Estimates for ideal, clean interfaces

P6/mmm TaB2(10-11) on I41md TaP(001) by ML-predicted r²SCAN+rVV10 => work of interfacial separation 4.38 J/m^2
I4/mmm Y2BiO2(001) on I-4 ZnAl2Se4(100) by ML-predicted r²SCAN+rVV10 (remark: this method failed a lab check: work of separation) => work of interfacial separation 1.81 J/m^2
P42/mnm CrO2 (100) on P6/mmm YSi2 (10-10) by ML-predicted r²SCAN+rVV10 => work of interfacial separation 1.87 J/m^2
Fm-3m Th (100) on Fm-3m HfO2 (111) by ML-predicted r²SCAN+rVV10 (remark: this method failed a lab check: work of separation) => work of interfacial separation 1.23 J/m^2
P4/mmm MnAl (001) on Fm-3m Cs2TeCl6 (100) by ML-predicted r²SCAN+rVV10 (remark: this method failed a lab check: work of separation) => work of interfacial separation 0.47 J/m^2
Fd-3m LaRu2 (100) on P63mc MgTe (11-20) by ML-predicted r²SCAN+rVV10 (remark: this method failed a lab check: work of separation) => work of interfacial separation 1.49 J/m^2
P-3m1 Pd3P2S8 (0001) on P-3m1 Ge2As2Te5 (0001) by ML-predicted r²SCAN+rVV10 => work of interfacial separation 0.15 J/m^2
Pm-3m YB6 (111) on P42/mnm MoO2 (101) by ML-predicted r²SCAN+rVV10 => work of interfacial separation 2.58 J/m^2